A fitted model's guesses for materials that may not exist (not calculations):

[ML-DFT (r2SCAN)] PtIr2W [#40]: cohesive energy = 7.24 eV/atom
[ML-DFT (r2SCAN)] Pd2ZnMg2Sr [#72]: cohesive energy = 2.95 eV/atom
[ML-DFT (r2SCAN)] AgNi5Au2 [Immm]: cohesive energy = 3.97 eV/atom
[ML-DFT (r2SCAN)] Sr2Dy2O5 [#164]: cohesive energy = 6.33 eV/atom
[ML-DFT (r2SCAN)] CuPt3B [#12]: cohesive energy = 5.65 eV/atom
[ML-DFT (r2SCAN)] CsN8 [#180]: cohesive energy = 4.02 eV/atom
[ML-DFT (r2SCAN)] Y6GeC2Se3 [#12]: cohesive energy = 5.77 eV/atom
[ML-DFT (r2SCAN)] BaMoO4 [I41/a]: cohesive energy = 6.00 eV/atom
[ML-DFT (r2SCAN)] La6Mg5PRh16 [P-3m1]: cohesive energy = 5.00 eV/atom
[ML-DFT (r2SCAN)] HgAg2SiSe4 [#121]: cohesive energy = 2.92 eV/atom
[ML-DFT (r2SCAN)] PtBi4Ni3Al13Ti2 [#225]: cohesive energy = 4.00 eV/atom
[ML-DFT (r2SCAN)] Mn6IrC2N7 [#18]: cohesive energy = 5.04 eV/atom